Estimated by a model fitted to DFT

At the ML-estimated HSE06 level, N on Te's site next to Ta on Zn's site in ZnTe (F-43m) (remark: shallow levels aren't counted) shows a transition level above valence band (0/-1) of 2.08 eV. At the ML-predicted HSE06 level, Be on C's site next to Cl on C's site in 3C-SiC (F-43m) shows a binding energy (positive if they attract) (between neutral defects) of 3.96 eV. According to ML-HSE06, the Sc_Zr–Ti_Hf complex in HfZrO4 (Pc, #7) (atomically ordered alloy) has a binding energy (positive if they attract) (between neutral defects) of 0.14 eV. At the ML-estimated r2SCAN level, interstitial F diffusion in anatase TiO2 (q=+1) shows a migration barrier of 1.55 eV. At the surrogate r2SCAN level, interstitial Zr diffusion in zincblende ZnSe (q=+2) shows a migration barrier of 1.28 eV. According to ML-HSE06, the F_O–Cr_i complex in bixbyite In2O3 has a binding energy (positive if they attract) (F_O(+1) + Cr_i(+3) → F_O–Cr_i(+4)) of -1.07 eV. According to ML-estimated HSE06, the Mo_B–Se_N complex in hexagonal BN has a binding energy (positive if they attract) (Mo_B(+2) + Se_N(+1) → Mo_B–Se_N(+3)) of -0.94 eV. At the surrogate r2SCAN level, Ca migration by the vacancy mechanism in CoSi2 (Fm-3m) (fluorite-type, on Si's site, paired with a vacancy of Si) shows a migration barrier of 2.3 eV. At the ML-predicted HSE06 level, interstitial F next to interstitial Na in CuAu-I ordered InGaAs2 (P-4m2) (an ordered alloy) shows a binding energy (positive if they attract) (Fermi level at the conduction band's bottom) of 0.52 eV. According to estimated HSE06, Ba on Mo's site next to interstitial Co in 2H-MoS2 (P63/mmc) has a binding energy (positive if they attract) (Fermi level at mid-gap) of 1.01 eV. According to ML-predicted HSE06, the Sn_Ga–Cr_i complex in wurtzite GaN has a binding energy (positive if they attract) (Sn_Ga(+1) + Cr_i(+2) → Sn_Ga–Cr_i(+3)) of -1.07 eV. At the estimated HSE06 level, the Sr_Sn–Be_i complex in rutile SnO2 shows a binding energy (positive if they attract) (Sr_Sn(-2) + Be_i(+2) → Sr_Sn–Be_i(0)) of 2.32 eV. According to ML-HSE06, the Vac_As–Cl_i complex in zincblende GaAs has a binding energy (positive if they attract) (v_As(-1) + Cl_i(-1) → v_As–Cl_i(-2)) of 1.42 eV. According to ML-predicted r2SCAN, interstitial Au diffusion in wurtzite BeO (q=+1) has a migration barrier of 0.71 eV. According to ML-predicted HSE06, the B_Al–Cl_O complex in theta-Al2O3 has a binding energy (positive if they attract) (between neutral defects) of 1.36 eV. At the ML-estimated r2SCAN level, diffusion of the P_Ni-Vac_Ni complex in orthorhombic NiSi shows a migration barrier of 2.13 eV. At the surrogate HSE06 level, F on As's site next to O on As's site in zinc-blende AlAs (F-43m) (remark: shallow levels aren't counted) shows a transition level above valence band (0/-1) of 1.47 eV. According to ML-HSE06, Be on Si's site next to Hf on Si's site in alpha-quartz SiO2 (P3221) has a binding energy (positive if they attract) (between neutral defects) of 1.21 eV. At the ML-estimated HSE06 level, the Ca_Cd–N_Te complex in sphalerite-type CdTe shows a binding energy (positive if they attract) (Fermi level at mid-gap) of 0.48 eV. According to estimated HSE06, the Al_Si–Zr_Si complex in beta-Si3N4 (P6_3/m, #176) has a binding energy (positive if they attract) (Al_Si(0) + Zr_Si(0) → Al_Si–Zr_Si(0)) of 0.07 eV. At the ML-estimated HSE06 level, the As_Ga–N_i complex in InGaZnO4 (P2/m, #10) (atomically ordered alloy) shows a binding energy (positive if they attract) (As_Ga(+2) + N_i(+1) → As_Ga–N_i(+3)) of -0.66 eV. At the ML-predicted HSE06 level, the S_Sb–Vac_Ga complex in zincblende GaSb shows a binding energy (positive if they attract) (S_Sb(+1) + v_Ga(-2) → S_Sb–v_Ga(-1)) of 1.01 eV. At the estimated HSE06 level, the O_F–Te_F complex in fluorite CaF2 shows a binding energy (positive if they attract) (between neutral defects) of 1.96 eV. According to ML-HSE06, Se on P's site next to a vacancy of Ga in zinc-blende GaP (F-43m) (remark: shallow levels aren't counted) has a transition level above valence band (-1/-2) of 0.78 eV.